formula & method & grain boundary segregation free energy [eV] \\
\hline
Se in Ag at 450 K & ML-r2SCAN & -0.35 \\
silicon in cobalt at 750 K & ML-r2SCAN & -0.28 \\